# Values estimated by a neural network for known or invented materials (not simulated directly)

We ran ML-r2SCAN on monoclinic Se2 Te2 Ti3 [C2/m] and found that its estimated energy gap including spin-orbit interaction is 0.00 eV.
We ran ML-r2SCAN on orthorhombic B2 Be4 S3 Se1 Te3 [Pna2_1] and found that its polaronic electron mass is 0.44 mₑ.